Estimated by a model fitted to DFT

ML-predicted hybrid DFT (HSE06) run on baddeleyite-type HfO2, (In_Hf + P_Hf) complex (remark: shallow levels aren't counted) finished: transition level above valence band (0/-2) = 4.27 eV